Estimated by a model fitted to DFT

Within surrogate r²SCAN+rVV10, ZrMo$_{2}$(100)/Cu$_{3}$Ge(001) is found to have a work of separation of 3.4 J/m².
Within surrogate r²SCAN+rVV10, SrHg(100)/Hf$_{5}$Ge$_{3}$(10-10) is found to have a work of separation of 2.2 J/m².
TaB$_{2}$(10-12)/LaRu$_{2}$(100) was studied in surrogate r²SCAN+rVV10, where its work of separation equals 4.1 J/m².
V$_{3}$B$_{4}$(001)/Co$_{2}$MnAl(100) was studied in surrogate r²SCAN+rVV10, where its work of separation equals 5.2 J/m².
Within surrogate r²SCAN+rVV10, RbLuS$_{2}$(0001)/BaS$_{3}$(101) is found to have a work of separation of 0.4 J/m².
Within surrogate r²SCAN+rVV10, MoGe$_{2}$(101)/Ni$_{3}$Si(100) is found to have a work of separation of 4.6 J/m².
Within surrogate r²SCAN+rVV10, R-3c Fe2O3(01-12) on Pmc21 AlGaN2(100) [wurtzite (11-20)] is found to have a work of separation of 3.4 J/m².
IrGe(101)/Co$_{2}$FeAl(111) was studied in surrogate r²SCAN+rVV10, where its work of separation equals 3.8 J/m².
Within surrogate r²SCAN+rVV10, ErSb(100)/cubic CdSe(100) (remark: this method failed a lab check: work of separation) is found to have a work of separation of 1 J/m².
Within surrogate r²SCAN+rVV10, ThRh$_{3}$(110)/Nb$_{2}$Se$_{3}$(10-1) is found to have a work of separation of 2.1 J/m².
Within surrogate r²SCAN+rVV10, SiSe$_{2}$(110)/tetragonal PbTiO$_{3}$(100) is found to have a work of separation of 0.3 J/m².
ZrC(100)/β-Co(111) was studied in surrogate r²SCAN+rVV10, where its work of separation equals 3 J/m².
Within surrogate r²SCAN+rVV10, MgCu$_{2}$(110)/HoN(100) (remark: this method failed a lab check: work of separation) is found to have a work of separation of 1.8 J/m².
rhombohedral MoS$_{2}$(0001)/GaSe(0001) [P6$_{3}$/mmc] was studied in surrogate r²SCAN+rVV10, where its work of separation equals 0.3 J/m².
Within surrogate r²SCAN+rVV10, BaPd(010)/Ru(0001) is found to have a work of separation of 2 J/m².
Y$_{4}$C$_{5}$(100)/Ni$_{3}$S$_{2}$(10-11) was studied in surrogate r²SCAN+rVV10, where its work of separation equals 1.7 J/m².
I41/amd Sn(100) on Fm-3m NaI(110) was studied in surrogate r²SCAN+rVV10 (remark: this method failed a lab check: work of separation), where its work of separation equals 0.3 J/m².
Within surrogate r²SCAN+rVV10, TbHg(100)/body-centered cubic W(110) is found to have a work of separation of 3.4 J/m².
Within surrogate r²SCAN+rVV10, PbTe(100)/MgTe$_{2}$(100) is found to have a work of separation of 0.3 J/m².
Within surrogate r²SCAN+rVV10, Cmc21 Rb2Se3(010) on Amm2 BaTiO3(100) is found to have a work of separation of 0.8 J/m².
Ti$_{3}$AlC(100)/LuRh$_{2}$(100) was studied in surrogate r²SCAN+rVV10, where its work of separation equals 4 J/m².
Within surrogate r²SCAN+rVV10, AlSb(100)/Ba$_{3}$In$_{2}$O$_{6}$(001) is found to have a work of separation of 1.6 J/m².
Pb$_{2}$OClF(001)/InGaO$_{3}$(11-20) was studied in surrogate r²SCAN+rVV10, where its work of separation equals 0.8 J/m².
Pm-3m RuAl(111) on P63/mmc Tb(0001) was studied in surrogate r²SCAN+rVV10, where its work of separation equals 4.4 J/m².
MoSi$_{2}$(101)/RbSmS$_{2}$(10-14) was studied in surrogate r²SCAN+rVV10 (remark: this method failed a lab check: work of separation), where its work of separation equals 1 J/m².
Within surrogate r²SCAN+rVV10, I4/mmm Y2BiO2(101) on Fm-3m VN(100) is found to have a work of separation of 1 J/m².
MgB$_{2}$(0001)/In$_{2}$Ge$_{2}$O$_{7}$(110) was studied in surrogate r²SCAN+rVV10 (remark: this method failed a lab check: work of separation), where its work of separation equals 2.6 J/m².
Within surrogate r²SCAN+rVV10, Bi$_{2}$Ir$_{2}$O$_{7}$(100)/HoHg(100) is found to have a work of separation of 4.9 J/m².
Zr-terminated Zr$_{2}$SnC(0001) with a Ni(001) overlayer was studied in surrogate r²SCAN+rVV10 (remark: this method has passed no lab check, and failed one on pairs that react), where its work of separation equals 4.9 J/m².
cubic K₂PtCl₆(100) covered by face-centered cubic Pd(110) was studied in surrogate r²SCAN+rVV10 (remark: this method failed a lab check: work of separation), where its work of separation equals 0.6 J/m².
Within surrogate r²SCAN+rVV10, Nb$_{2}$C(01−11) with a Be(0001) overlayer (remark: this method has passed no lab check, and failed one on pairs that react) is found to have a work of separation of 3.6 J/m².
Within surrogate r²SCAN+rVV10, Sc$_{2}$O$_{2}$S(0001)/LaSeF(0001) is found to have a work of separation of 0.8 J/m².